Estimated by a model fitted to DFT

formula	functional	remark	result
ScPt3(111)/OsP2(010) interface	ML-estimated r2SCAN+rVV10	this method failed a lab check: work of separation	interface separation energy 3.6 J m-2
Nb5Se4(100)/SrPd5(10-10) interface	ML-estimated r2SCAN+rVV10	-	interface separation energy 1.58 J m-2
P-3m1 Ti2O(0001) on F-43m CdS(110)	ML-estimated r2SCAN+rVV10	this method failed a lab check: work of separation	interface separation energy 2.68 J m-2
Ir3Si(001)/Pt3Ge2(101) interface	ML-estimated r2SCAN+rVV10	-	interface separation energy 3.39 J m-2
Ti2AlN(0001)/CoPt(001) interface	ML-estimated r2SCAN+rVV10	-	interface separation energy 5.66 J m-2
P4/mmm NbRu(111) on Fm-3m Mg2Ge(110)	ML-estimated r2SCAN+rVV10	this method failed a lab check: work of separation	interface separation energy 2.97 J m-2
Sb2AsS2(20-1)/CaI2(0001) interface	ML-estimated r2SCAN+rVV10	-	interface separation energy 0.21 J m-2
ZrB2(10-11)/LaS(100) interface	ML-estimated r2SCAN+rVV10	-	interface separation energy 1.67 J m-2
Fm-3m Au(110) on Pnma SrH2(001)	ML-estimated r2SCAN+rVV10	this method failed a lab check: work of separation	interface separation energy 1.38 J m-2
Cs2S(001)/ScF3(100) interface	ML-estimated r2SCAN+rVV10	-	interface separation energy 0.36 J m-2
TiN(100)/CsH(100) interface	ML-estimated r2SCAN+rVV10	this method failed a lab check: work of separation	interface separation energy 0.55 J m-2
Co(0001) bonded to LaB6(111)	ML-estimated r2SCAN+rVV10	this method has passed no lab check, and failed one on pairs that react	work of interfacial separation per unit area 2.7 J m-2